Surrogate-model predictions for real and hypothetical materials:

Formula  Symmetry  Case  Method  Remark  Result
amorphous (HfO₂)₀.₈(ZrO₂)₀.₂  -  -  ML-r2SCAN with HSE06's shift  a learned potential made the glass; this method failed a lab check  predicted optical band gap Eg from the Tauc plot 5.31 eV
fcc Ag(110) contact to fluorite-type HgF₂(110)  -  -  ML-r2SCAN+rVV10 with HSE06 band edges  this method failed a lab check  Schottky barrier Φn -0.03 eV
trigonal Bi3 In2 O1  P3̄m1  neutral Bi vacancy (V_{Bi}), Bi-rich  ML-r2SCAN+rVV10  -  defect formation enthalpy ΔHf 0.29 eV
triclinic C₃₄H₂₈N₆O₂  P1̄  neutral O vacancy (V_{O}), O-rich  ML-r2SCAN+rVV10  -  defect formation enthalpy ΔHf 3.24 eV
ZnS  F-43m  (100) surface, from the bulk band edges  ML-r2SCAN meta-GGA  -  ionization potential 5.80 eV
Ta(110) on BeAl2O4(100) (olivine structure)  -  -  ML-r2SCAN+rVV10 with HSE06 band edges  -  Schottky barrier Φn 4.34 eV
tetragonal Cr2 P3 Te2  I4/mmm  -  ML-r2SCAN meta-GGA  -  predicted bandgap 0.00 eV
Tl3P3O8  C2/m  -  ML-r2SCAN+U  -  hole effective mass 2.36 m_e
monoclinic calcium gallate (CaGa₂O₄)  P2₁/c  Dy at the Ca position (Dy_{Ca})  ML-r2SCAN with HSE06 band edges  further charges may be stable; 4f levels left out  (+/0) charge transition level above the VBM 4.85 eV
Ca5Cu6O12  P2/c  -  ML-r2SCAN meta-GGA  without LO-TO splitting  highest phonon wavenumber at q = 0 (without LO–TO splitting) 676 cm-1
Ti7BeB13  P-6  (0001) surface  an ML model of the study of adsorption in HSE06 (starting from r2SCAN+rVV10's structures)  -  energy of adsorption of CO from the Heyd–Scuseria–Ernzerhof (HSE06) functional -2.81 eV
AgMg(110) on Al-ended LiAlO2(101) (γ-LiAlO2 structure)  -  -  ML-r2SCAN+rVV10  this method failed a lab check  ideal work of separation (W_sep) 1.57 J/m²
Pm-3m CoAl(110) on Pm-3m CsPbCl3(100)  -  -  ML-r2SCAN+rVV10 with HSE06 band edges  this method failed a lab check  Schottky barrier Φn 0.89 eV
amorphous Ge₁₄As₂₃Te₁₆Se₄₇  -  -  ML-r2SCAN+rVV10  a learned potential made the glass  ρ 4.56 g/cm³
Ge(111)/Nb₃Ga interface  -  -  ML-r2SCAN meta-GGA  -  specific interface energy γi 0.39 J/m²
a-Bi-Pb-Ti-O (cation ratio Bi:Pb:Ti = 80:13:7)  -  -  ML-r2SCAN meta-GGA  a learned potential made the glass  static relative permittivity 24.8
cubic Cr1 Pt4 Zr1  F4̄3m  (3 3 1)-oriented surface  ML-r2SCAN meta-GGA  -  surface energy σ 1.87 J/m²
amorphous Ge₁₀Si₁₈Se₁₉S₅₃  -  -  ML-r2SCAN+rVV10  a learned potential made the glass  elastic modulus (E) 11.6 GPa
hexagonal Cr5 O6  P6₃/mcm  -  ML-r2SCAN meta-GGA  -  compression modulus 173 GPa
monoclinic K2 O13 Zr6  C2/m  F at the O position (F_{O})  an ML model of the study of a defect (r2SCAN, against HSE06's band edges)  further charges may be stable  formation energy of the defect with the Fermi level at mid-gap, under growth conditions that favour it -1.08 eV
stack of two CdSn₂O₂Cl₂ monolayers  -  -  ML-r2SCAN+rVV10  this method failed a lab check  interfacial work of separation 0.337 J/m²
cubic LaS(100) on tetragonal FePd(101), fit 2  -  -  ML-r2SCAN+rVV10  this method failed a lab check  separation work 1.96 J/m²
Ni5GeAl  P4/mmm  -  ML-HSE06 hybrid DFT  -  predicted bandgap 0.00 eV
amorphous Ge31In18Te29Se22  -  -  ML-r2SCAN meta-GGA  a learned potential made the glass  static relative permittivity 26.2